compound & symmetry & case & theory & remark & result \\
\hline
non-crystalline Te$_{53}$Sb$_{27}$Ge$_{20}$ & - & - & ML-r2SCAN+rVV10 & a learned potential made the glass & Young's modulus 23.5 GPa \\
B10AsN3O9 & Pm & - & ML-r2SCAN & - & mean electron mass 0.79 m_e \\
amorphous Ge30Ga6Se64 & - & - & ML-r2SCAN with HSE06's shift & a learned potential made the glass; this method failed a lab check & estimated Tauc gap 1.46 eV \\
FeTlK$_2$O$_4$ & I-4 & - & ML-r2SCAN+U & - & estimated band gap 1.67 eV \\
rhombohedral In & R$\bar{3}$m, rhombohedral & dilute solid solution of silicon & ML-r2SCAN+rVV10 & - & heat of solution from its element 1.15 eV \\
TlCrGeSeS3 & P-1 & temperature: 300 & ML-r2SCAN & - & mean lattice thermal conductivity with one isotope of each element at 300 K by the Boltzmann equation in r2SCAN 1.13 W/(m K) \\
SnO2 & P42/mnm & Al on Sn's site & ML-HSE06 & further charges may be stable & transition level above valence band (0/-1) 0.74 eV \\
CaAlTaO5 & C2/c & - & ML-r2SCAN & - & hole mass 2.67 m_e \\